Estimates, from a fitted model

# ML-estimated band gap [eV]; ML-estimated characteristic Debye temperature [K]; ML-estimated thermal conductivity [W/mK]; ML-estimated formation enthalpy [eV/atom]; ML-estimated melting temperature [kelvins]
Be₀.₉Mg₀.₁O, 9.3, 1086, 31.3, -3.09, 2015
Cd₃Hg₂Mo₃C₈F₃₀, 3.4, 185, 1.07, -1.88, 554
Na₂ZnCl₄ (sodium tetrachlorozincate), 5.9, 238, 1.19, -1.85, 707
Cs0.75Rb0.25CeS2, 2.6, 212, 1.15, -2.14, 1795
Na₂Cd₁₀Ge₂Se₉S₆, 2.1, 194, 0.96, -0.73, 1170
NaMn₂Cl₃O₁₃, 3.0, 328, 1.88, -0.67, 607
Cs₂Se₀.₀₂Te₀.₉₈ (space group Pnma, #62), 3.3, 102, 0.68, -1.25, 927
AgVAs₂O₇, 2.1, 353, 1.89, -1.52, 1087
Zn0.99Ni0.11Ga1.8Ge0.1O4, 4.3, 541, 6.1, -2.13, 1896
ScTe2I, 0.66, 170, 4.42, -1.05, 1206
Rb₂Gd₄Cu₃.₈₈Ag₀.₁₂S₉, 2.0, 259, 1.03, -1.61, 1428
Nb₄O₁₁Cl₂, 3.1, 362, 3.26, -2.36, 1389
CdMn₄O₄S (space group Imm2, #44), 2.4, 350, 3.18, -1.68, 1615
MnSi₀.₄C₀.₆O₃, 5.2, 531, 2.77, -2.18, 1349
Rb₂Hg₃Se₄, 2.0, 130, 0.376, -0.68, 945
GaSb₀.₇₂Bi₀.₂₈, 0.27, 241, 6.7, -0.16, 810
Sr₃HoGe₃Sb₇, 0.34, 208, 1.00, -0.64, 1129
Cu0.48K0.02GePb1.75S4, 1.6, 205, 0.61, -0.50, 1041
BaZn₄Hg₂Te₆Se, 1.2, 176, 0.429, -0.66, 1205
LiMg₃P₀.₁₅Sb₀.₈₅O₆, 5.2, 635, 3.55, -2.63, 1949
CrH₃ (chromium trihydride), 2.5, 653, 16.6, 0.09, 768
K₀.₃Rb₀.₇Ag₂SbS₄, 2.2, 184, 0.441, -0.46, 896
Mg0.63Mn0.37SnN2, 1.8, 522, 10.1, -0.45, 1609
Cs2CdSi2.94Ge0.06Se8, 2.7, 160, 0.57, -0.90, 977